Within ML-r²SCAN+rVV10 with HSE06 band edges, V on Sc's site in Cs3Sc2Br9 (P-3m1) (in the growth that favours it most) (remark: further charges may be stable) is found to have a formation energy at the VBM for charge state +1 of -0.9 eV.
Within ML-r²SCAN+rVV10 with HSE06 band edges, Tm at the Pb position in Pb15WS48 (P1) (in the growth regime where the defect forms most readily) (remark: further charges may be stable) is found to have a formation energy at the VBM for charge state +1 of 0.2 eV.
Within ML-r²SCAN with HSE06 band edges, Rh vacancy in CaRh2TeO6 (R3) (in the growth that favours it most) (remark: further charges may be stable) is found to have a formation energy at the VBM for charge state +1 of 1.7 eV.
F vacancy in GePO3F (P21/c) (in the growth that favours it most) was studied in ML-r²SCAN+rVV10 with HSE06 band edges (remark: further charges may be stable), where its formation energy at the VBM for charge state +1 equals -0.9 eV.
Within ML-r²SCAN with HSE06 band edges, a F_O center in SnZnTeO₆ (P4₂nm) (optimal growth conditions for forming the defect) (remark: further charges may be stable) is found to have a formation energy at the VBM for charge state +1 of -1.7 eV.
A Te_O center in paralaurionite (lead hydroxychloride) (optimal growth conditions for forming the defect) was studied in ML-r²SCAN+rVV10 with HSE06 band edges (remark: further charges may be stable), where its formation energy at the VBM for charge state +1 equals 1.4 eV.
Within ML-r²SCAN with HSE06 band edges, a Cl_O center in Zr₃HfO₈ (I4̄2m) (optimal growth conditions for forming the defect) (remark: further charges may be stable) is found to have a formation energy at the VBM for charge state +1 of -1.9 eV.
Within ML-r²SCAN with HSE06 band edges, a Fᵢ center in gallium fluoride (P4/nmm) (optimal growth conditions for forming the defect) (remark: further charges may be stable) is found to have a formation energy at the VBM for charge state +1 of 0.9 eV.